Estimates for ideal, clean interfaces

{"compound": "SrBiO3 (011) [P21/c] on a Rb2PtCl6 (111) [Fm-3m] substrate", "method": "ML-predicted r²SCAN+rVV10", "interfacial work of separation [J m-2]": 0.41}
{"compound": "NbTe2 (20-1) [C2/m] on a KHoS2 (10-14) [R-3m] substrate", "method": "ML-predicted r²SCAN+rVV10", "remark": "this method failed a lab check: work of separation", "interfacial work of separation [J m-2]": 0.34}